Properties predicted by machine learning for materials that may not exist (not calculations):

Crystal; Method; Remark; Result
junction between Ga0.4375In0.5625As and Al0.25Ga0.75As0.625Sb0.375 grown on In0.625Al0.375As(001); ML-HSE06 with spin–orbit coupling; this method failed a lab check; valence band discontinuity ΔE_v (positive if higher in In0.5625Ga0.4375As) -0.24 eV
junction between InAs and Mg0.5Cd0.5Se grown on InP(001); ML-HSE06 with spin–orbit coupling; this method failed a lab check; valence band discontinuity ΔE_v (positive if higher in InAs) 1.34 eV
junction between In0.5625Al0.4375As0.9375P0.0625 and In0.9375Al0.0625As0.125P0.875 grown on In0.625Ga0.375As(001); ML-HSE06 with spin–orbit coupling; this method failed a lab check; valence band discontinuity ΔE_v (positive if higher in In0.5625Al0.4375As0.9375P0.0625) 0.14 eV
In0.125Al0.875N/Al0.5Ga0.5N on GaN(10−10); ML-HSE06 with spin–orbit coupling; this method failed a lab check; valence band discontinuity ΔE_v (positive if higher in In0.125Al0.875N) -0.16 eV
junction between CdTe0.125Se0.875 and Al0.625Ga0.375As0.1875Sb0.8125 grown on CdTe(110); ML-HSE06 with spin–orbit coupling; this method failed a lab check; valence band discontinuity ΔE_v (positive if higher in CdSe0.875Te0.125) -0.98 eV
junction between InSb0.0625As0.9375 and Al0.5In0.5As grown on Al0.3125Ga0.6875As0.75Sb0.25(001); ML-HSE06 with spin–orbit coupling; this method failed a lab check; valence band discontinuity ΔE_v (positive if higher in InAs0.9375Sb0.0625) 0.55 eV
junction between InP0.9375As0.0625 and Ge grown on AlAs0.875Sb0.125(001); ML-HSE06 with spin–orbit coupling; this method failed a lab check; valence band discontinuity ΔE_v (positive if higher in InAs0.0625P0.9375) -0.83 eV
junction between ZnO and Al0.9375In0.0625N grown on Mg0.0625Zn0.9375O(0001); ML-HSE06 with spin–orbit coupling; this method failed a lab check; valence band discontinuity ΔE_v (positive if higher in ZnO) 0.48 eV
junction between GaP and Al0.6875In0.3125P grown on Al0.5Ga0.5As(001); ML-HSE06 with spin–orbit coupling; this method failed a lab check; valence band discontinuity ΔE_v (positive if higher in GaP) 0.51 eV
junction between Ga0.25Al0.75N and In0.3125Al0.3125Ga0.375N grown on In0.125Al0.875N(0001); ML-HSE06 with spin–orbit coupling; this method failed a lab check; valence band discontinuity ΔE_v (positive if higher in Al0.75Ga0.25N) -0.67 eV
InAs0.1875P0.8125/Zn0.5625Cd0.4375Se on InP(110); ML-HSE06 with spin–orbit coupling; this method failed a lab check; valence band discontinuity ΔE_v (positive if higher in InAs0.1875P0.8125) 0.57 eV
junction between Ga0.8125Al0.1875As and In0.6875Al0.3125As0.75Sb0.25 grown on GaAs(001); ML-HSE06 with spin–orbit coupling; this method failed a lab check; valence band discontinuity ΔE_v (positive if higher in Al0.1875Ga0.8125As) -0.59 eV
Si0.09375Ge0.90625/Al0.125Ga0.875As0.875P0.125 on Ge(001); ML-HSE06 with spin–orbit coupling; this method failed a lab check; valence band discontinuity ΔE_v (positive if higher in Si0.09375Ge0.90625) 0.59 eV
Si0.59375Ge0.40625/Si0.8125Ge0.1875 on InP(001); ML-HSE06 with spin–orbit coupling; this method failed a lab check; valence band discontinuity ΔE_v (positive if higher in Si0.59375Ge0.40625) 0.11 eV
junction between InAs and Al0.875In0.125Sb grown on In0.0625Ga0.9375As(001); ML-HSE06 with spin–orbit coupling; this method failed a lab check; valence band discontinuity ΔE_v (positive if higher in InAs) -0.48 eV
junction between AlSb0.125As0.875 and Al0.5In0.5P grown on In0.25Al0.75P(001); ML-HSE06 with spin–orbit coupling; this method failed a lab check; valence band discontinuity ΔE_v (positive if higher in AlAs0.875Sb0.125) 0.55 eV
junction between Al0.125Ga0.875As0.375Sb0.625 and Ga0.75In0.25P grown on In0.375Ga0.625As(001); ML-HSE06 with spin–orbit coupling; this method failed a lab check; valence band discontinuity ΔE_v (positive if higher in Al0.125Ga0.875As0.375Sb0.625) 0.75 eV
Si0.5625Ge0.4375/Si0.875Ge0.125 on GaAs(110); ML-HSE06 with spin–orbit coupling; this method failed a lab check; valence band discontinuity ΔE_v (positive if higher in Si0.5625Ge0.4375) 0.17 eV
junction between GaSb and Cd0.875Mg0.125S0.25Se0.75 grown on In0.125Al0.875Sb(001); ML-HSE06 with spin–orbit coupling; this method failed a lab check; valence band discontinuity ΔE_v (positive if higher in GaSb) 1.55 eV
junction between In0.1875Al0.3125Ga0.5As and ZnS0.5Se0.3125Te0.1875 grown on InP(001); ML-HSE06 with spin–orbit coupling; this method failed a lab check; valence band discontinuity ΔE_v (positive if higher in In0.1875Al0.3125Ga0.5As) 0.50 eV
junction between InP and Al0.4375In0.5625As grown on In0.125Al0.875Sb(001); ML-HSE06 with spin–orbit coupling; this method failed a lab check; valence band discontinuity ΔE_v (positive if higher in InP) -0.14 eV
junction between In0.4375Al0.3125Ga0.25P and In0.5Al0.4375Ga0.0625As grown on InP(001); ML-HSE06 with spin–orbit coupling; this method failed a lab check; valence band discontinuity ΔE_v (positive if higher in In0.4375Al0.3125Ga0.25P) -0.17 eV
In0.75Al0.1875Ga0.0625P0.75Sb0.25/In0.5Ga0.5P0.625Sb0.375 on GaSb(110); ML-HSE06 with spin–orbit coupling; this method failed a lab check; valence band discontinuity ΔE_v (positive if higher in In0.75Al0.1875Ga0.0625P0.75Sb0.25) -0.23 eV
junction between Ga0.75Al0.25P and Ga0.8125Al0.1875P grown on GaAs(001); ML-HSE06 with spin–orbit coupling; this method failed a lab check; valence band discontinuity ΔE_v (positive if higher in Al0.25Ga0.75P) -0.04 eV
junction between AlSb0.6875As0.3125 and In0.875Al0.125As0.5625Sb0.4375 grown on In0.81Al0.19As(001); ML-HSE06 with spin–orbit coupling; this method failed a lab check; valence band discontinuity ΔE_v (positive if higher in AlAs0.3125Sb0.6875) -0.39 eV
junction between Al0.5625Ga0.4375As0.0625P0.9375 and In0.125Al0.25Ga0.625As grown on GaAs(001); ML-HSE06 with spin–orbit coupling; this method failed a lab check; valence band discontinuity ΔE_v (positive if higher in Al0.5625Ga0.4375As0.0625P0.9375) -0.52 eV
junction between Ga0.1875Al0.8125N and Mg0.25Cd0.125Zn0.625O grown on Al0.1875Ga0.8125N(0001); ML-HSE06 with spin–orbit coupling; this method failed a lab check; valence band discontinuity ΔE_v (positive if higher in Al0.8125Ga0.1875N) -0.42 eV
junction between In0.8125Ga0.1875As0.9375P0.0625 and In0.875Al0.125As0.375Sb0.625 grown on InP(001); ML-HSE06 with spin–orbit coupling; this method failed a lab check; valence band discontinuity ΔE_v (positive if higher in In0.8125Ga0.1875As0.9375P0.0625) -0.72 eV
junction between Ga0.625In0.375As and MgSe grown on InP(001); ML-HSE06 with spin–orbit coupling; this method failed a lab check; valence band discontinuity ΔE_v (positive if higher in In0.375Ga0.625As) 1.87 eV
junction between Cd0.5Zn0.5Se and Al0.1875In0.8125As grown on InAs(001); ML-HSE06 with spin–orbit coupling; this method failed a lab check; valence band discontinuity ΔE_v (positive if higher in Zn0.5Cd0.5Se) -0.63 eV
Al0.5625Ga0.4375As/Hg0.5625Cd0.4375S0.4375Se0.5625 on CdSe(001); ML-HSE06 with spin–orbit coupling; this method failed a lab check; valence band discontinuity ΔE_v (positive if higher in Al0.5625Ga0.4375As) 0.53 eV
junction between Ga0.75In0.25P and Ga0.125Al0.875As grown on GaAs(001); ML-HSE06 with spin–orbit coupling; this method failed a lab check; valence band discontinuity ΔE_v (positive if higher in In0.25Ga0.75P) 0.11 eV